Estimates, from a fitted model

# ML-estimated room-temperature resistivity [microhm-centimetres]; ML-estimated polycrystalline bulk modulus [GPa]; ML-estimated heat of formation [eV/atom]
HfVPC is 64 211 -1.00
VNiB is 62 252 -0.55
cerium monoxide is 73 131 -3.16
LaNiI is 180 33.1 -0.98
Ga₂Mn is 92 79 -0.19
DyRh₂Ge₂ is 48.2 137 -0.91
Zr₀.₈Mn₀.₂Tc₂ is 85 230 -0.25
DyPt₁.₅₃Si₀.₄₇ (I4₁/amd, tetragonal) is 66 157 -1.16
NdAl1.16Ge0.84 (I41/amd) is 58 80 -0.74
Gd₂Tm₅In₄ is 91 59 -0.52
Dy2Co12P7 is 156 183 -0.80
K₄Li₇Ge₂ is 63 12.1 -0.19
Gd2Ru3Ge5 is 197 137 -0.65
Mo₄AlN₃ is 87 263 -0.47
BaFe₅ is 114 73 0.11
Yb₁₁Ni₁₀ is 36.1 75 -0.34
Al3B is 6.9 102 -0.07
CaSc₅ (P6/mmm, hexagonal) is 51 45.8 -0.07
ZnFe₃C is 134 177 -0.03
Mg6Co4Si2Ge3 is 61 94 -0.34
lanthanum digermanide is 60 71 -0.71
Ti₀.₉₅Nb₀.₀₅ is 67 105 -0.02
RhCo₂Ge is 33.9 218 -0.25
Mn₅Li₈ (C2/m, monoclinic) is 65 30.4 0.03
HfTiInAs₂S₃ is 183 77 -1.05
CsZr2 is 110 19.9 0.11
GdGePd is 87 107 -1.00
CeEu₄Al₈Si is 127 58 -0.48
Co₀.₉Mn₀.₁ is 12.6 163 -0.04
La2Bi5Pb is 102 50 -0.69
Pr3Si11Pt23 is 88 205 -0.88
YV₂ is 104 88 0.04